Compound & Space group & Theory & Bulk modulus [GPa] \\
\hline
BaSr2Pd2 & P4/mmm & ML-r2SCAN & 30.1 \\
La7CoIr4 & Cm & ML-r2SCAN & 57 \\